Rough figures, taken from calculations and perturbed at random.

In the case of ε-GaSe(0001) covered by Pd3S(001) (remark: this method failed a lab check: a barrier's change between two metals on one substrate), the n-type Schottky barrier height from approximate r2SCAN+rVV10 with HSE06 band edges is 0.8 eV.
Approximate r2SCAN relative energy of the most stable configuration found at 4.24 Å separation (q = -4, closest pair set to zero) for C on O's site next to Mg on Hf's site in HfZrO4 (Pc, an ordered alloy): -0.49 eV.
Based on approximate r2SCAN, the vacancy formation energy (VFE) for diffusion of the Co_Ni-V_Ni complex in fcc Ni is estimated at about 1.80 eV.
Entry for a defect pair of a Ca-for-Hf substitution and a Ti-for-Hf substitution in m-HfO2 (remark: the host may rearrange around Ca_Hf–Ti_Hf(0)): approximate HSE06 metastable trap depth Ec − Et (0/-1) = about 4.55 eV.
Question: For a defect pair of a Sr-for-Hf substitution and a Ti-for-Hf substitution in monoclinic HfO2 (#14), what is the metastable trap level Et − Ev (-1/-2) in approximate HSE06? Answer: 1.05 eV.
The approximate r2SCAN number for the grain-boundary segregation free energy ΔG_seg of Ti alloyed with Se (T = 900 K) is about -0.56 eV.
Estimated unrelaxed Wad for crystalline Ti3W on top of hafnium silicate, with 2 interfacial O atoms per nm² (remark: a learned potential made the glass) (approximate r2SCAN): about 2.23 J m-2.
The approximate r2SCAN+rVV10 with HSE06 band edges number for the conduction band step from HfSSe to PtSeTe of PtSeTe on HfSSe (remark: unreliable, as it has next to no gap) is about 0.82 eV.
The approximate HSE06+SOC result for the valence band step from GaAs to GaAs0.4375P0.5625 of the GaAs1−xPx (x = 0.5625)/gallium arsenide heterojunction, pseudomorphic on GaAs(001) is -0.3 eV.
If you need the migration energy along [0 0 1] for interstitial vanadium diffusion in polar orthorhombic HfO2 (q = +2, unpaired electrons: 3) (remark: r2SCAN's barrier changed by +0.32 eV from the smaller supercell to the larger, so it may not be converged in the cell's size), approximate HSE06 gives 3.09 eV.
Approximate r2SCAN with hybrid band edges puts the electron tunneling barrier for a lutetium pyrosilicate gate dielectric on gallium nitride (remark: a learned potential made the glass; this method failed a lab check: barrier for electrons) at about 2.3 eV.
The approximate r2SCAN data give the diffusional activation energy for diffusion of the Mg_Co-V_Co complex in hcp Co as about 3.0 eV.
For a system consisting of P42/nmc ZrO2(001) on F-43m ZnSe(100), the approximate r2SCAN+rVV10 with HSE06 band edges conduction band step from ZnSe to ZrO2 is about -0.20 eV.
The entry for C on O's site next to Ca on Al's site in α-Al2O3 (R-3c) (remark: the host may rearrange around C_O–Ca_Al(+2); the host may rearrange around C_O–Ca_Al(+3)) records the approximate r2SCAN trap level Et − Ev (+3/+2) as about 1.64 eV.
For R-3m BaGeF6(11-20) on P-4m2 AlInP2(100) [zincblende (110)], the conduction band step from AlInP2 to BaGeF6 at the approximate r2SCAN+rVV10 with HSE06 band edges level of theory is 1.5 eV.
We report the approximate r2SCAN trap level Et − Ev (-2/-3) for a defect pair of a Be-for-Ga substitution and a Ga vacancy in zinc blende GaAs (remark: Be_Ga–v_Ga can rearrange into a lower defect) as about -0.32 eV.
In the approximate r2SCAN with HSE06 band edges description of TiP on ZnO(000-1) (remark: this method failed its lab check), the n-type Schottky barrier height is -0.13 eV.
